# Predictions of a model fitted to DFT for possibly hypothetical materials (not calculations)

We ran ML-r2SCAN with HSE06 band edges on an O self-interstitial (O<sub>i</sub>) in trigonal bismuth indate (BiInO<sub>3</sub>) (P-3, trigonal) (at the defect's most favorable μ limit) (remark: further charges may be stable) and found that its E<sub>form</sub> (E<sub>F</sub> at midgap) is 1.06 eV.

When a vacant O site (Va<sub>O</sub>) in triclinic ScAlGe<sub>3</sub>O<sub>9</sub> (P-1, triclinic) (at the defect's most favorable μ limit) is calculated with ML-r2SCAN with HSE06 band edges (remark: further charges may be stable), the E<sub>form</sub> (E<sub>F</sub> at midgap) is 1.28 eV.

When substitutional Ba on the In site (Ba<sub>In</sub>) in monoclinic indium aluminum telluride (InAlTe<sub>3</sub>) (Cc, monoclinic) (at the defect's most favorable μ limit) is calculated with ML-r2SCAN+rVV10 with HSE06 band edges (remark: further charges may be stable), the E<sub>form</sub> (E<sub>F</sub> at midgap) is 1.71 eV.

We ran ML-r2SCAN with HSE06 band edges on Cs on the Hf site (Cs<sub>Hf</sub>) in orthorhombic cesium hafnium nitride (CsHf<sub>2</sub>N<sub>3</sub>) (Cmc2<sub>1</sub>, orthorhombic) (at the defect's most favorable μ limit) (remark: further charges may be stable) and found that its E<sub>form</sub> (E<sub>F</sub> at midgap) is 4.54 eV.